ML estimates for real and hypothetical materials (not simulated directly).

β-AlGaO3/β-Al1.5In0.25Ga0.25O3 heterojunction, strained to β-In0.5Ga1.5O3 (001) | an ML model of a dielectric-dependent hybrid + SOC (remark: this method failed a lab check) | conduction band lineup (β-Al1.5In0.25Ga0.25O3 measured from β-AlGaO3) 0.05 eV
β-Al0.5In0.25Ga1.25O3/β-(Al0.625Ga0.375)2O3 heterojunction, strained to β-Al0.75Ga1.25O3 (001) | an ML model of a dielectric-dependent hybrid + SOC (remark: this method failed a lab check) | conduction band lineup (β-Al1.25Ga0.75O3 measured from β-Al0.5In0.25Ga1.25O3) 1.01 eV
Na0.5Ag0.5NbO3/BaZr0.5Ti0.5O3 heterojunction, strained to SrHfO3 (001) | an ML model of a dielectric-dependent hybrid + SOC (remark: this method failed a lab check) | conduction band lineup (BaZr0.5Ti0.5O3 measured from Na0.5Ag0.5NbO3) 0.93 eV
KTaO3/PbSn0.5Ti0.5O3 heterojunction, strained to LSAT (001) | an ML model of a dielectric-dependent hybrid + SOC (remark: this method failed a lab check) | conduction band lineup (PbSn0.5Ti0.5O3 measured from KTaO3) 0.39 eV